Values estimated by a neural network for known or invented materials (not simulated directly).

VNi12Ge3 (space group Im-3m), V and Ni on each other's sites, charge: 0 / ML-DFT-r2SCAN / formation energy of a close antisite pair 0.80 eV
Zn7Be8PdS16 (space group P1, triclinic) / ML-r2SCAN+rVV10 / lattice contribution to the thermal conductivity at 300 K (directional average, single isotope per element, r2SCAN + BTE) 10.2 W/(m K)
SrCu2Sn3 (space group P6/mmm, hexagonal) / ML-r2SCAN+rVV10 / modulus of rigidity 22.2 GPa
Sr7Lu2Nb3Ga3O22 (space group Fm-3m), Ga on Nb's site / ML-r2SCAN with HSE06 band edges (remark: further charges may be stable) / (0/-) defect level above the top of the valence band 0.86 eV
amorphous La37Ti33Si30 oxide / ML-DFT-r2SCAN (remark: a learned potential made the glass) / low-frequency dielectric constant 17.5
MgCrPd2 (space group Imm2) / ML-PBEsol + SOC / ρ(300 K) 33.8 uOhm cm
amorphous Si59B41 oxynitride with 10% N / ML-r2SCAN+rVV10 (remark: a learned potential made the glass) / Young's modulus of elasticity 55 GPa
Si–a-Al0.7Ca0.3O1.35 interface / ML-r2SCAN with hybrid band edges (remark: a learned potential made the glass; this method failed a lab check) / CBO (Al0.7Ca0.3O1.35 − Si) 1.68 eV
V3Ir/diamond(111) metal-semiconductor junction / ML-r2SCAN with HSE06 band edges (remark: this method failed a lab check) / Schottky barrier height for electrons 3.92 eV
Zr12AlZn2C6Se3 (space group P-6m2, hexagonal) / ML-DFT-r2SCAN / formation energy per atom -1.00 eV per atom
In0.75Al0.25As0.9375Sb0.0625–Zn0.0625Cd0.5625Mg0.375S0.375Te0.625 heterointerface (substrate: InAs(001)) / ML-HSE06 + SOC (remark: this method failed a lab check) / VBO (In0.75Al0.25As0.9375Sb0.0625 − Zn0.0625Cd0.5625Mg0.375S0.375Te0.625) 0.47 eV
Rb2ZnPu3O12 (space group P-1) / ML-HSE06, on the structure from r2SCAN+U / ε∞ (HSE06) 3.80